A fitted model's guesses.

Compound  Theory  Remark  Mass density ρm [g cm⁻³]
amorphous Te0.43Al0.35La0.22O1.715  ML-r2SCAN+rVV10  a learned potential made the glass  5.0
amorphous Zr59Fe22B19 oxide  ML-r2SCAN+rVV10  a learned potential made the glass  4.9